Rh₄ZrSc₃ (space group #166) by ML-r2SCAN meta-GGA → elastic modulus c44 37.5 GPa
Zr₂CTe (space group #162) by ML-r2SCAN meta-GGA → elastic modulus c44 109.0 GPa
WZrB₂ (space group #147) by ML-r2SCAN meta-GGA → elastic modulus c44 219.5 GPa
Cu₃Co₃Zr₅Mg₅ (space group #81) by ML-r2SCAN meta-GGA → elastic modulus c44 46.1 GPa
InP₅S₈ (space group #216) by ML-r2SCAN meta-GGA → elastic modulus c44 8.2 GPa
SbAsO4 (space group Cmcm) by ML-r2SCAN+U → elastic modulus c44 22.5 GPa
NiAuZn2 (space group Cmmm) by ML-r2SCAN meta-GGA → elastic modulus c44 67.2 GPa
Ga₂ZnTi (space group #62) by ML-r2SCAN meta-GGA → elastic modulus c44 74.7 GPa
Zr2CuGe4 (space group Amm2) by ML-r2SCAN meta-GGA → elastic modulus c44 85.5 GPa
cubic Laves phase Al₂Tm by ML-r2SCAN meta-GGA → elastic modulus c44 72.3 GPa
Sc₇C₂Sb₃ (space group #65) by ML-r2SCAN meta-GGA → elastic modulus c44 45.2 GPa
CuSrSi₄O₁₀ (space group #130) by ML-r2SCAN meta-GGA → elastic modulus c44 27.3 GPa